Estimates, from a fitted model

# ML-estimated highest optical phonon frequency [cm⁻¹]; ML-estimated isotropic shear modulus [gigapascals]; ML-estimated Debye characteristic temperature [kelvins]; ML-estimated bulk modulus [GPa]
AuC2N2Tl | 2090 8.9 137 18.4
F7LaMn | 641 26.1 313 58
LaO3P | 954 44.1 386 102
K2MnO3 | 693 25.0 354 55
Fe2S12Se3 | 486 11.3 220 16.6
CrAsI3Cl3 | 361 8.1 144 13.0
lutetium bromide | 209 9.2 136 17.7
BaF6K2 | 411 12.5 238 31.2
RuSe9Ta3 | 284 25.0 191 45.8
In3P11Sr10Zr | 330 29.2 283 51
BiO2Tl | 498 15.3 157 27.7
Gd2Se7Sn2 | 227 23.9 203 53
VMnBiBaO6 (P4mm) | 862 33.8 306 66
Li2PtCl6 (Fm-3m) | 381 11.5 211 23.3
GeLaNdO5 | 783 49.9 390 116
CuSb2Y | 183 26.5 223 75
P2S6SbTl | 567 11.1 189 20.2
DyFeO2.97Te0.03 | 652 84 481 186
Au2BaCa4O8 | 634 51 354 103
As1.54Bi0.46S3 | 391 15.8 211 24.8
RuTm | 184 53 258 133
CaF9Re | 840 13.0 234 21.0
NbTaTe3 | 257 26.0 181 47.3
Ag6Cs7O8Y3 | 559 13.8 173 35.8